Estimates, from a fitted model

For each compound: ML-estimated static dielectric constant ε_s; ML-estimated forbidden gap [electron volts]; ML-estimated Debye temperature Θ_D [kelvin]; ML-estimated nanoindentation hardness [GPa]; ML-estimated enthalpy of formation [eV/at.]
Sr3ZnTa2O9, 32.2 4.5 364 9.5 -3.14
Nb0.1Ta1.9MnO6, 22.8 2.9 432 7.5 -2.90
GaNO5Ta2, 32.0 2.9 478 12.4 -2.51
Cd2Si, 22.8 0.51 273 3.05 0.02
orthorhombic CeGePtSe6 (No. 62), 18.3 1.0 202 1.95 -0.80
SiMoO4, 10.2 1.9 655 15.2 -2.51
cubic Ho2Se3 (No. 206), 13.5 2.2 223 2.69 -2.11
ScCo2TaO6, 19.2 2.7 489 9.3 -2.58